Estimated by a model fitted to DFT

ML-r2SCAN+rVV10 predicts that PtIn2(111) covered by Pd(111) has a work of separation of 2.7 J/m2. ML-r2SCAN+rVV10 predicts that In2Ge2O7(111) covered by Ag3Sn(001) (remark: this method failed a lab check: work of separation) has a work of separation of 1 J/m2. ML-r2SCAN+rVV10 predicts that TiPtGe(110) covered by tetragonal BaTiO3(100) has a work of separation of 1.9 J/m2. ML-r2SCAN+rVV10 gives BaCO3(100) covered by CdCN2(01-12) a work of separation of 0.6 J/m2. ML-r2SCAN+rVV10 gives LuMg(100) covered by PaAs(100) a work of separation of 2.2 J/m2. ML-r2SCAN+rVV10 predicts that FeGa3(111) covered by cubic CdSe(111)A has a work of separation of 1.2 J/m2. ML-r2SCAN+rVV10 gives Cr(110) in contact with MoB2(01−12) (remark: this method has passed no lab check, and failed one on pairs that react) a work of separation of 4.1 J/m2. ML-r2SCAN+rVV10 predicts that Fm-3m Co(110) on I4/mmm WSi2(001) has a work of separation of 4.1 J/m2. ML-r2SCAN+rVV10 gives RbTmS2(0001) covered by TaP(101) (remark: this method failed a lab check: work of separation) a work of separation of 0.4 J/m2. ML-r2SCAN+rVV10 predicts that Ta2C(0001) covered by NbAs(103) has a work of separation of 3.8 J/m2. ML-r2SCAN+rVV10 gives BeTe(111)B covered by hexagonal CdS(0001)A a work of separation of 1.4 J/m2. ML-r2SCAN+rVV10 predicts that MgBe2N2(10-11) covered by CaMg2Bi2(10-11) has a work of separation of 0.5 J/m2. ML-r2SCAN+rVV10 gives NbB2(0001) covered by Ba3SnO(110) a work of separation of 1.5 J/m2. ML-r2SCAN+rVV10 predicts that PdSb2(100) covered by RuO2(110) has a work of separation of 1.6 J/m2. ML-r2SCAN+rVV10 gives BaSb2O6(11-20) covered by orthorhombic BaTiO3(100) a work of separation of 1.1 J/m2. ML-r2SCAN+rVV10 predicts that VH2(111) covered by hexagonal Co(10-11) has a work of separation of 3.6 J/m2. ML-r2SCAN+rVV10 gives FeSe2(010) covered by rhombohedral CuAlO2(01-12) a work of separation of 0.5 J/m2. ML-r2SCAN+rVV10 gives Pt(100) covered by Ag(110) a work of separation of 3.3 J/m2. ML-r2SCAN+rVV10 predicts that Ti5Si4(001) covered by ZrN(100) has a work of separation of 2.9 J/m2. ML-r2SCAN+rVV10 gives orthorhombic SrZrO3(010) covered by CuAl2(110) (remark: this method failed a lab check: work of separation) a work of separation of 1.6 J/m2. ML-r2SCAN+rVV10 gives Pm-3m Pd3Sn(100) on Cmcm LaRh(111) a work of separation of 3.1 J/m2. ML-r2SCAN+rVV10 predicts that Pm-3m Po(100) on Pnma GeS(001) (remark: this method failed a lab check: work of separation) has a work of separation of 0.3 J/m2. ML-r2SCAN+rVV10 predicts that Pm-3n Nb3Te(100) on Fd-3m HfMo2(100) has a work of separation of 5.2 J/m2. ML-r2SCAN+rVV10 gives Hf2N2S(0001) covered by Ru(0001) (remark: this method failed a lab check: work of separation) a work of separation of 2.7 J/m2. ML-r2SCAN+rVV10 gives PbI2(0001) covered by PrBr3(10-10) a work of separation of 0.2 J/m2. ML-r2SCAN+rVV10 gives R-3m PtCoO2(0001) on P63mc ZnO(10-10) (remark: this method failed a lab check: work of separation) a work of separation of 2.8 J/m2. ML-r2SCAN+rVV10 gives Li3TaO4(001) covered by Hf3Te2(001) (remark: this method failed a lab check: work of separation) a work of separation of 0.3 J/m2. ML-r2SCAN+rVV10 predicts that CuInSe2(103) covered by Nb3Te4(10-10) (remark: this method failed a lab check: work of separation) has a work of separation of 1.1 J/m2. ML-r2SCAN+rVV10 predicts that SrTiO3(110) covered by Sb2S3(101) has a work of separation of 0.6 J/m2. ML-r2SCAN+rVV10 gives InF3(10-14) covered by Ba3SiO5(112) a work of separation of 1.3 J/m2. ML-r2SCAN+rVV10 gives NdCd(100) covered by ScB2(0001) a work of separation of 4.1 J/m2. ML-r2SCAN+rVV10 predicts that ZrSiSe(001) covered by Pd7Se2(10-1) has a work of separation of 1.1 J/m2.